Surrogate-model predictions

elemental silicon (Si), Liᵢ-N_Si pair / ML-predicted hybrid DFT (HSE06) / E_bind (positive means attraction) for N_Si′ + Liᵢ• -> (N_Si-Liᵢ)×: 1.23 eV
α-quartz germanium(IV) oxide, Fᵢ-Beᵢ pair / surrogate hybrid DFT (HSE06) / E_bind (positive means attraction) for Beᵢ•• + Fᵢ× -> (Beᵢ-Fᵢ)••: 0.47 eV